Estimated by a model fitted to DFT

Task: estimate the surrogate r2SCAN+rVV10 result for hexagonal Pt2Ge(10-11) on cubic MgAg(100).
Answer: work of separation 3.46 J/m²

Task: estimate the surrogate r2SCAN+rVV10 result for hexagonal Pt2Ge(11-21) on orthorhombic ScAlN2(100) [wurtzite (11-20)] (remark: this method failed a lab check: work of separation).
Answer: work of separation 2.1 J/m²

Q: What does surrogate r2SCAN+rVV10 give for tetragonal FePt(101) on cubic C(111) (remark: this method failed a lab check: work of separation)?
A: The work of separation is 3.7 J/m².

Task: estimate the surrogate r2SCAN+rVV10 result for cubic LiZn(110) on cubic TiRu(111).
Answer: work of separation 3.1 J/m²

Q: What does surrogate r2SCAN+rVV10 give for P6/mmm BaAg5(0001) on P63/mmc Ti2AlN(0001)?
A: The work of separation is 3.17 J/m².

Q: What does surrogate r2SCAN+rVV10 give for cubic PtSn2(110) on orthorhombic perovskite YScO3(001) (remark: this method failed a lab check: work of separation)?
A: The work of separation is 0.92 J/m².

Task: estimate the surrogate r2SCAN+rVV10 result for P-6m2 WN(10-10) on Im-3m Mo(100).
Answer: work of separation 3.62 J/m²

Task: estimate the surrogate r2SCAN+rVV10 result for cubic V3Si(100) on B2 NdCd(100).
Answer: work of separation 3.02 J/m²

Task: estimate the surrogate r2SCAN+rVV10 result for R-3c Al2O3(01-12) on P42/mnm MgSb2O6(101).
Answer: work of separation 1.54 J/m²

Q: What does surrogate r2SCAN+rVV10 give for Fd-3m LuRh2(111) on Pmmn Ag3Sn(100)?
A: The work of separation is 2.94 J/m².

Q: What does surrogate r2SCAN+rVV10 give for cubic ScPt(110) on orthorhombic GdScO3(001) (remark: this method failed a lab check: work of separation)?
A: The work of separation is 2.34 J/m².

Q: What does surrogate r2SCAN+rVV10 give for cubic NbO(100) on tetragonal SnO2(100) (remark: this method failed a lab check: work of separation)?
A: The work of separation is 3.68 J/m².